Learned estimates of DFT results for known or invented materials (not simulated directly).

ML-RPBE run on Ni3S8 (space group #148), (01-12)-oriented surface finished: RPBE adsorption energy of H = -0.02 eV
ML-DFT (r2SCAN) run on SrZr3N4 (space group #12), (112)-oriented surface finished: WF = 1.68 eV
ML-r2SCAN+U run on Sr3Fe2RuO9 (space group #38) finished: plasma frequency ωp = 1.63 eV
ML-hybrid DFT (HSE06) run on AgSnO(AsO4) (space group #15), Cl-for-O substitution (Cl_O) (remark: further charges may be stable) finished: donor level (0/+) above Ev = 2.21 eV
ML-DFT (r2SCAN) run on K2UPuN4 (space group P2/m), at 300 K finished: κL (isotopically pure) = 6.3 W/mK
ML-hybrid DFT (HSE06) run on amorphous Si–Mg–O (30.1 at.% Si, 4.9 at.% Mg and 65 at.% O) (remark: a learned potential made the glass) finished: estimated Eg (with band tails) = 5.79 eV
ML-r2SCAN+rVV10 with HSE06 band edges run on Cu3TaSe4(100) contacted by TmIn3(110) (remark: this method failed a lab check; 4f levels left out) finished: n-type Schottky barrier = 0.62 eV
an ML model of a dielectric-dependent hybrid+SOC run on Sr0.5Ca0.5SnO3/NaTaO3 heterojunction, strained to La0.5Y0.5Ga0.5Sc0.5O3 (001) (remark: this method failed a lab check) finished: conduction band step from the first layer to the second layer = -0.20 eV
ML-r2SCAN+rVV10 run on Mn3Se2S4 (space group #14), (111)-oriented surface, from the bulk band edges finished: E_vac − E_VBM = 5.42 eV
ML-r2SCAN+rVV10 run on amorphous AsSbTe (atomic ratio As:Sb:Te = 21:18:61) (remark: a learned potential made the glass) finished: Young's modulus E = 20.5 GPa
ML-r2SCAN+rVV10 run on LaYO3(100) covered by Pd(111), coincidence cell 2 (remark: this method failed a lab check) finished: work of separation W_sep = 1.57 J/m²
ML-r2SCAN+rVV10 with HSE06 band edges run on monolayer MoSe2 on Ni(100) (remark: this method failed a lab check) finished: n-type Schottky barrier = 0.83 eV
ML-DFT (r2SCAN) run on ZrB12/CdTe(001) finished: energy per unit interface area = 1.55 J/m²
ML-r2SCAN+rVV10 run on Nb3InC2 (space group #194), (11-20)-oriented surface finished: WF = 3.66 eV
ML-r2SCAN with HSE06's shift run on amorphous SnTeSe (atomic ratio Sn:Te:Se = 9:32:59) (remark: a learned potential made the glass; this method failed a lab check) finished: estimated Tauc optical gap = 0.87 eV
ML-DFT (r2SCAN) run on MgHgS2 (space group R-3m), (0001) surface, from the bulk band edges finished: E_vac − E_VBM = 6.29 eV